Estimates, from a fitted model

ML-estimated energy gap [eV]:
HoY0.37Cr0.63O3: 3.15
Na3VSe2O2: 2.03
Sr0.1Ba0.9GeSi3O9: 6.49
Bi4Te2.1S4.9Sn (P-3m1): 0.46
Cr2CuBi2O10: 1.46
Eu2S3: 1.69
In0.17Ga0.83N: 2.72
Si6Te10In: 1.23
Mg0.95Zn0.05Be2P2: 1.78
LaVSe2O8: 2.79
EuZn1.9Mg0.1As2: 1.06
KZnPSe0.4S3.6: 3.20
ordered In0.25Al0.75P: 2.40
KMgSe3Sb: 1.74
Te2WCl5.7H0.3: 1.54
SrCu(BrO3)4: 2.79
Cs2SBr4I2: 1.92
Rb0.6K0.4Ho2Cu3S5: 2.08
Cs0.7Rb0.3Cl: 8.01
Cu6Ge0.3Si0.7CrSe8: 0.75
Rb2Cd(GeS3)2: 2.86
CeZn3P2.75As0.25: 0.51
SrHgSiS4: 3.23
Sr0.6Cu2.4Fe2O5Cl2: 1.57
Zn(CO)2: 3.90
KAlSnS4: 2.92
Li2GaAlTe4: 2.27
Ga1.23Cu0.5Se2.77: 1.47
BiO6SbSr2 (P21/c): 2.74
TlH3NF3 (Aem2): 4.94
ZnCoC2N3: 3.51
TlSb0.25As0.75P2S6: 2.24